Rough figures, taken from calculations and perturbed at random

hexagonal La2O3, silicon–nitrogen defect pair (Si_La–N_O); approximate HSE; trap level E_t − E_v (0/-2): 5.21 eV
tetragonal O3SrTi in No. 140, strontium divacancy (V_Sr–V_Sr); approximate HSE (remark: sensitive to the host's soft mode; the perfect host can distort, which the reference lacks; the host may rearrange around v_Sr–v_Sr(-1); v_Sr–v_Sr(-4) may not be converged); trap level E_t − E_v (-1/-4): 0.79 eV
theta-Al2O3, nitrogen–magnesium defect pair (N_O–Mg_Al); approximate HSE; trap level E_t − E_v (+1/0): 1.37 eV
zinc-blende InP in F-43m, O on P's site next to a vacancy of P; approximate HSE (remark: the host may rearrange around O_P–v_P(+2); the host may rearrange around O_P–v_P(0)); trap level E_t − E_v (+2/0): 0.91 eV
c-BN, hydrogen–sulfur defect pair (H_i–S_N); approximate HSE (remark: S_N–H_i(+2) is lower with its parts further apart); trap level E_t − E_v (+2/0): 2.6 eV
β-Ga2O3, nitrogen–germanium defect pair (N_O–Ge_Ga); approximate HSE (remark: the host may rearrange around Ge_Ga–N_O(+3)); trap level E_t − E_v (+3/+2): -0.16 eV
zinc-blende AsGa, selenium–gallium defect pair (Se_As–Ga_As); approximate HSE; trap level E_t − E_v (+1/0): -0.19 eV
2H-S2W, vacancy–chlorine defect pair (V_W–Cl_S); approximate HSE; trap level E_t − E_v (0/-1): 0.47 eV
B1 MgO, nitrogen–gallium defect pair (N_O–Ga_Mg); approximate HSE; trap level E_t − E_v (0/-2): 6.51 eV
Ge-I, fluorine–carbon defect pair (F_i–C_Ge); approximate HSE; trap level E_t − E_v (+1/-1): 0.57 eV
ordered Hf0.5Zr0.5O2 in No. 7, strontium–carbon defect pair (Sr_Hf–C_O), an ordered alloy; approximate HSE (remark: the host may rearrange around C_O–Sr_Hf(+2)); trap level E_t − E_v (+2/0): 2.71 eV
4H-CSi, vanadium atom occupying a silicon lattice site paired with a fluorine atom occupying a carbon lattice site; approximate HSE; trap level E_t − E_v (+2/0): 1.29 eV